Machine-learning estimates, not calculations

| Crystal | Space group | Case | Functional | Remark | Result |
|---|---|---|---|---|---|
| zincite (zinc monoxide) | - | (Mn_Zn + Zn_i) complex | ML-predicted HSE06 | - | binding energy (positive if they attract) (Mn_Zn(0) + Zn_i(+2) → Mn_Zn–Zn_i(+2)) 0.72 eV |
| monoclinic hafnium(IV) oxide | P2_1/c, monoclinic | (In_Hf + V_Hf) complex | estimated HSE06 | - | binding energy (positive if they attract) (In_Hf(-1) + v_Hf(-4) → In_Hf–v_Hf(-5)) -0.66 eV |
| rutile GeO2 | P42/mnm | Be on Ge's site next to Se on O's site | estimated HSE06 | - | binding energy (positive if they attract) (Be_Ge(-1) + Se_O(0) → Be_Ge–Se_O(-1)) 1.64 eV |
| alpha-gallium mononitride | - | (Hf_Ga + S_N) complex | ML-HSE06 | - | binding energy (positive if they attract) (Fermi level at the conduction band's bottom) -0.75 eV |
| h-BN | P63/mmc | Be on B's site next to interstitial Mn | surrogate HSE06 | shallow levels aren't counted | transition level below conduction band (0/-1) 0.43 eV |
| orthorhombic nickel monosilicide | - | migration of the I_Si–V_Si pair | surrogate r2SCAN | - | migration barrier 1.87 eV |
| wurtzite AlN | P63mc | Be on Al's site next to interstitial K | estimated HSE06 | - | binding energy (positive if they attract) (Fermi level at the valence band's top) 0.58 eV |
| α-Al2O3 | R-3c | Li on Al's site next to Y on Al's site | ML-predicted HSE06 | - | binding energy (positive if they attract) (Li_Al(+1) + Y_Al(+1) → Li_Al–Y_Al(+2)) 0.67 eV |
| zincblende boron monoarsenide | - | migration of the palladium interstitial, q = 0 | surrogate HSE06 | - | migration barrier 1.03 eV |
| diamond cubic elemental silicon | Fd-3m, cubic | (Li_i + Si_i) complex | ML-estimated HSE06 | - | binding energy (positive if they attract) (Li_i(+1) + Si_i(-1) + e⁻ → Li_i–Si_i(-1)) 1.42 eV |
| antiferrodistortive strontium titanium trioxide | - | (Ga_Ti + Si_Ti) complex | ML-predicted HSE06 | - | binding energy (positive if they attract) (between neutral defects) 0.1 eV |
| A-type lanthanum sesquioxide | - | (Re_La + F_i) complex | estimated HSE06 | - | binding energy (positive if they attract) (Fermi level at the conduction band's bottom) -0.19 eV |
| rocksalt magnesium monoxide | - | (Ga_Mg + Co_i) complex | ML-predicted HSE06 | shallow levels aren't counted | transition level above valence band (0/-1) 5.81 eV |
| ordered Hf0.5Zr0.5O2 | Pc, monoclinic | (Al_Zr + Si_Zr) complex, ordered alloy structure | estimated HSE06 | - | binding energy (positive if they attract) (Al_Zr(0) + Si_Zr(0) → Al_Zr–Si_Zr(0)) 0.71 eV |
| orthorhombic disilicon dinitride oxide | - | migration of the carbon interstitial, q = +2 | ML-estimated r2SCAN | - | migration barrier 1.38 eV |
| garnet Y3Al5O12 | - | migration of the arsenic interstitial, q = +1 | estimated HSE06 | - | migration barrier 0.95 eV |